Approximate values from a learned model for possibly hypothetical materials (not simulated directly)

ML-r2SCAN+rVV10 run on non-crystalline Ti–P (15 at.% Ti and 85 at.% P) (remark: a learned potential made the glass) finished: formation energy per atom = -0.32 eV atom⁻¹
ML-r2SCAN+rVV10 run on non-crystalline LaSiON (31 at.% La, 13.3 at.% Si, 21.2 at.% O and 34.6 at.% N) (remark: a learned potential made the glass) finished: formation energy per atom = -2.26 eV atom⁻¹
ML-r2SCAN+rVV10 run on non-crystalline Zr–As–Sb–Se (13 at.% Zr, 27 at.% As, 39 at.% Sb and 21 at.% Se) (remark: a learned potential made the glass) finished: formation energy per atom = -0.25 eV atom⁻¹
ML-r2SCAN+rVV10 run on non-crystalline Sn–Sb–Te (4 at.% Sn, 29 at.% Sb and 67 at.% Te) (remark: a learned potential made the glass) finished: formation energy per atom = 0.01 eV atom⁻¹
ML-r2SCAN+rVV10 run on non-crystalline phosphorus zinc aluminum oxide (Zn/(P+Zn+Al) = 0.22, Al/(P+Zn+Al) = 0.13) (remark: a learned potential made the glass) finished: formation energy per atom = -2.41 eV atom⁻¹
ML-r2SCAN+rVV10 run on non-crystalline Hf–P–H (4 at.% Hf, 31 at.% P and 65 at.% H, density 2.194 g/cm³) (remark: a learned potential made the glass) finished: formation energy per atom = 0.03 eV atom⁻¹
ML-r2SCAN+rVV10 run on amorphous H33N29Si18C20 at 1.943 g/cm³ (remark: a learned potential made the glass) finished: formation energy per atom = -0.44 eV atom⁻¹
ML-r2SCAN+rVV10 run on amorphous Cu69Hf22P9 oxide (remark: a learned potential made the glass) finished: formation energy per atom = -2.08 eV atom⁻¹
ML-r2SCAN+rVV10 run on non-crystalline aluminum hafnium lanthanum oxide (Hf/(Al+Hf+La) = 0.31, La/(Al+Hf+La) = 0.08) (remark: a learned potential made the glass) finished: formation energy per atom = -3.45 eV atom⁻¹
ML-DFT-r2SCAN run on a-W–Ta–La (87 at.% W, 10 at.% Ta and 3 at.% La) (remark: a learned potential made the glass) finished: formation energy per atom = 0.41 eV atom⁻¹
ML-DFT-r2SCAN run on non-crystalline Nb–Au–Si–B (11 at.% Nb, 11 at.% Au, 60 at.% Si and 18 at.% B) (remark: a learned potential made the glass) finished: formation energy per atom = 0.16 eV atom⁻¹
ML-r2SCAN+rVV10 run on amorphous Hf40Si32Cu21La7 oxide (remark: a learned potential made the glass) finished: formation energy per atom = -3.12 eV atom⁻¹
ML-r2SCAN+rVV10 run on amorphous In54Sn20As15Zn11 oxide (remark: a learned potential made the glass) finished: formation energy per atom = -1.76 eV atom⁻¹
ML-r2SCAN+rVV10 run on non-crystalline MgLaYON (44.9 at.% Mg, 4.2 at.% La, 3.7 at.% Y, 27.8 at.% O and 19.3 at.% N) (remark: a learned potential made the glass) finished: formation energy per atom = -1.98 eV atom⁻¹
ML-r2SCAN+rVV10 run on non-crystalline zinc indium gallium tin oxide (In/(Zn+In+Ga+Sn) = 0.3, Ga/(Zn+In+Ga+Sn) = 0.07, Sn/(Zn+In+Ga+Sn) = 0.06) (remark: a learned potential made the glass) finished: formation energy per atom = -1.67 eV atom⁻¹
ML-DFT-r2SCAN run on non-crystalline Ni–Si (32 at.% Ni and 68 at.% Si) (remark: a learned potential made the glass) finished: formation energy per atom = -0.01 eV atom⁻¹